Estimates, from a fitted model

Columns: ML-estimated bulk modulus B [GPa]; ML-estimated Debye temperature Θ_D [K]
Ti₂BS is 164 651
GaHo₂ is 62 233
Ti0.82V0.1Al1.04Ir0.04 [P4/mmm] is 116 512
Na₀.₁K₀.₉F is 32.7 334
Zn2GeS4 is 53 317
Ag₂CaTi₂O₆ is 147 431
Fe₃.₀₂NiNa₀.₀₁₂Co₀.₀₄₈P₁.₉₂ is 173 459
Nb₂Mn₄S₉ is 62 313